Estimates, from a fitted model

Columns: ML-estimated thermal conductivity k [W/(m K)]; ML-estimated enthalpy of formation from the elements [eV/atom]; ML-estimated volume per atom [Å³]; ML-estimated Debye temperature [kelvins]; ML-estimated highest optical phonon frequency [cm^-1]
orthorhombic GaO3Sm (Pnma, orthorhombic) | 6.0, -3.1, 11.3, 517, 682
Bi2Pt0.99Ge0.01 | 16.4, -0.27, 25, 195, 153
Cu3NbS3.77Se0.23 | 3.40, -0.71, 20, 289, 434
Bi4O9Sc2 | 1.60, -2.1, 15.0, 303, 701
NiS6Ta2 | 8.4, -0.9, 18.9, 261, 424
monoclinic Bi1.8Sb0.2O3 (P21/c, monoclinic) | 1.03, -1.2, 16.4, 230, 643
RbSbO2 | 1.55, -1.7, 21, 201, 640
Ag2I3K | 0.187, -0.76, 36, 102, 147
Er5Sb2Sn2 | 7.8, -1.0, 27, 222, 183
As7Ba6Co16 | 4.04, -0.46, 18.4, 262, 281
Na2O6TeZr | 3.73, -2.3, 11.9, 577, 830
AlAs3CdSn | 2.90, -0.30, 26, 263, 355
AgFe0.03Bi0.97SeO | 0.57, -0.68, 19.0, 208, 390
CeAs5 | 2.11, -0.59, 23, 253, 257
Cl3F2P | 1.32, -1.5, 24, 154, 872
Mg0.79Tm0.001Mo1.209O4 | 4.17, -2.3, 13.7, 387, 955
Cu3NbS1.93Se2.07 | 2.91, -0.65, 21, 266, 410
Cd3I2Te2 | 0.61, -0.58, 35, 124, 174
Ca2HoO6Sb | 3.01, -3.1, 13.0, 507, 731
HfCu3P7 | 2.88, -0.42, 16.3, 413, 459
Sr4GdB3O10 | 1.53, -3.3, 13.6, 408, 1269
NaSi0.72Ge0.28 | 1.40, -0.12, 24, 297, 455
Yb3Al4.8Fe0.2O12 | 6.1, -3.6, 10.6, 600, 848
Pd0.3Ag0.7I | 0.292, -0.31, 32, 105, 173